Estimates for ideal, clean interfaces

Ni<sub>5</sub>Ge<sub>3</sub>(100) (C2) on top of Si(110) (Fd-3m) was studied in ML-r2SCAN+rVV10 (remark: this method failed a lab check: work of separation), where its work of separation equals 3.25 J m⁻².
Mg<sub>2</sub>GeO<sub>4</sub>(110) (Fd-3m) on top of ScF<sub>3</sub>(110) (Pm-3m) was studied in ML-r2SCAN+rVV10, where its work of separation equals 2.55 J m⁻².
ZrAl<sub>3</sub>(101) (I4/mmm) on top of Mg<sub>3</sub>P<sub>2</sub>(110) (Ia-3) was studied in ML-r2SCAN+rVV10 (remark: this method failed a lab check: work of separation), where its work of separation equals 1.55 J m⁻².
Within ML-r2SCAN+rVV10, Ta<sub>5</sub>Si<sub>3</sub>(110) (I4/mcm) on top of TiW(110) (Fd-3m) [bcc (110)] is found to have a work of separation of 4.89 J m⁻².
Within ML-r2SCAN+rVV10, GaGeTe(0001) (R-3m) on top of TiO<sub>2</sub>(110) (P4<sub>2</sub>/mnm) is found to have a work of separation of 0.18 J m⁻².
Within ML-r2SCAN+rVV10, I4/mcm CoSn2(110) on R-3m Ba2PCl(01-12) (remark: this method failed a lab check: work of separation) is found to have a work of separation of 0.96 J m⁻².
YZn(100) (Pm-3m) on top of Sr<sub>2</sub>TiO<sub>4</sub>(001) (I4/mmm) was studied in ML-r2SCAN+rVV10 (remark: this method failed a lab check: work of separation), where its work of separation equals 1.47 J m⁻².
W<sub>5</sub>Si<sub>3</sub>(101) (I4/mcm) on top of LiPb(01-12) (R-3m) was studied in ML-r2SCAN+rVV10, where its work of separation equals 1.8 J m⁻².
Ti(10-10) (P6<sub>3</sub>/mmc) on top of CoGe(001) (C2/m) was studied in ML-r2SCAN+rVV10, where its work of separation equals 5 J m⁻².
Within ML-r2SCAN+rVV10, NdTe(100) (Fm-3m) on top of V<sub>2</sub>GaC(0001) (P6<sub>3</sub>/mmc) is found to have a work of separation of 2.34 J m⁻².
Within ML-r2SCAN+rVV10, V(100) (Im-3m) on top of Mg<sub>2</sub>Sn(111) (Fm-3m) (remark: this method failed a lab check: work of separation) is found to have a work of separation of 1.79 J m⁻².
Pnnm NiSb2(101) on Pbam Y4C5(010) was studied in ML-r2SCAN+rVV10, where its work of separation equals 1.87 J m⁻².
RhSi(111) (P2<sub>1</sub>3) on top of BaMoO<sub>3</sub>(111) (Pm-3m) was studied in ML-r2SCAN+rVV10, where its work of separation equals 3.15 J m⁻².
NdPt<sub>2</sub>(100) (Fd-3m) on top of TbHg(100) (Pm-3m) was studied in ML-r2SCAN+rVV10, where its work of separation equals 3.75 J m⁻².
Within ML-r2SCAN+rVV10, Co(10-11) (P6<sub>3</sub>/mmc) on top of Ni<sub>3</sub>C(11-23) (R-3c) is found to have a work of separation of 4.28 J m⁻².
NbN(10-11) (P-6m2) on top of AlAs(110) (F-43m) was studied in ML-r2SCAN+rVV10 (remark: this method failed a lab check: work of separation), where its work of separation equals 2.32 J m⁻².
TaS<sub>2</sub>(0001) (P6<sub>3</sub>/mmc) on top of LuPO<sub>4</sub>(100) (I4<sub>1</sub>/amd) was studied in ML-r2SCAN+rVV10 (remark: this method failed a lab check: work of separation), where its work of separation equals 0.34 J m⁻².
Within ML-r2SCAN+rVV10, TaRu(101) (P4/mmm) on top of RuO<sub>2</sub>(110) (P4<sub>2</sub>/mnm) is found to have a work of separation of 4.65 J m⁻².
LaMg(110) (Pm-3m) on top of La<sub>2</sub>O<sub>3</sub>(0001) (P-3m1) was studied in ML-r2SCAN+rVV10 (remark: this method failed a lab check: work of separation), where its work of separation equals 1.08 J m⁻².
Within ML-r2SCAN+rVV10, Pd<sub>3</sub>Sn(100) (Pm-3m) on top of AuSn<sub>4</sub>(010) (Ccce) is found to have a work of separation of 2.83 J m⁻².
Within ML-r2SCAN+rVV10, ZnSb(100) (Pbca) on top of Si(110) (Fd-3m) is found to have a work of separation of 1.45 J m⁻².
Po(100) (Pm-3m) on top of HfW<sub>2</sub>(110) (Fd-3m) was studied in ML-r2SCAN+rVV10, where its work of separation equals 2.83 J m⁻².
P4/mmm TiAlN2(001) [rock salt (100)] on P6/mmm CoSn(10-10) was studied in ML-r2SCAN+rVV10, where its work of separation equals 2.38 J m⁻².
Within ML-r2SCAN+rVV10, NbSe<sub>2</sub>(0001) (P6<sub>3</sub>/mmc) on top of Nb<sub>3</sub>Au(111) (Pm-3n) is found to have a work of separation of 2.24 J m⁻².